# Values estimated by a neural network for known or invented materials

## PdIn₂ (Fm3̄m, no. 225)
ML-PBEsol + SOC results
intrinsic resistivity at 300 K: 6.4 μΩ cm